- Ru alloyed with Bi (T = 600 K): ML-r²SCAN grain boundary segregation free energy -1.05 eV
- Ag alloyed with Fe (T = 600 K): ML-r²SCAN grain boundary segregation free energy -0.10 eV
- Br dissolved in Co (hcp) at 600 K: ML-r²SCAN grain boundary segregation free energy -1.11 eV
- Mg in Al at 450 K: ML-r²SCAN grain boundary segregation free energy -0.34 eV
- Ti alloyed with Pd (T = 900 K): ML-r²SCAN grain boundary segregation free energy -0.32 eV
- Rh alloyed with Cr (T = 600 K): ML-r²SCAN grain boundary segregation free energy -0.11 eV
- Ni alloyed with In (T = 400 K): ML-r²SCAN grain boundary segregation free energy -0.74 eV
- Cu alloyed with Bi (T = 750 K): ML-r²SCAN grain boundary segregation free energy -1.02 eV